Learned estimates of DFT results for real and hypothetical materials (not calculations):

1. amorphous Co69Ta19Ni12: ML-r²SCAN (remark: a learned potential made the glass) mass per unit volume 11.28 g cm⁻³
2. amorphous (Y2O3)0.561(Ga2O3)0.308(HfO2)0.131: ML-r²SCAN+rVV10 (remark: a learned potential made the glass) mass per unit volume 5.52 g cm⁻³
3. amorphous (In2O3)0.333(SnO2)0.582(Ga2O3)0.085: ML-r²SCAN+rVV10 (remark: a learned potential made the glass) mass per unit volume 6.61 g cm⁻³
4. amorphous Si0.58Ca0.42O1.035N0.364: ML-r²SCAN+rVV10 (remark: a learned potential made the glass) mass per unit volume 2.85 g cm⁻³
5. amorphous Ge51Sb9Te31S9: ML-r²SCAN+rVV10 (remark: a learned potential made the glass) mass per unit volume 5.28 g cm⁻³
6. amorphous (GeO2)0.802(Ga2O3)0.126(Ta2O5)0.072: ML-r²SCAN+rVV10 (remark: a learned potential made the glass) mass per unit volume 4.45 g cm⁻³
7. amorphous Si0.86La0.14O0.351N1.053: ML-r²SCAN+rVV10 (remark: a learned potential made the glass) mass per unit volume 3.60 g cm⁻³
8. amorphous (In2O3)0.316(ZnO)0.592(GeO2)0.092: ML-r²SCAN+rVV10 (remark: a learned potential made the glass) mass per unit volume 6.23 g cm⁻³
9. amorphous (SiO2)0.556(B2O3)0.183(TiO2)0.26: ML-r²SCAN+rVV10 (remark: a learned potential made the glass) mass per unit volume 2.38 g cm⁻³
10. amorphous Ga51Ge44In5 oxide: ML-r²SCAN+rVV10 (remark: a learned potential made the glass) mass per unit volume 4.82 g cm⁻³
11. amorphous (B2O3)0.405(Bi2O3)0.396(TeO2)0.198: ML-r²SCAN+rVV10 (remark: a learned potential made the glass) mass per unit volume 6.31 g cm⁻³
12. amorphous Al0.52Si0.48O0.888N0.568: ML-r²SCAN+rVV10 (remark: a learned potential made the glass) mass per unit volume 2.94 g cm⁻³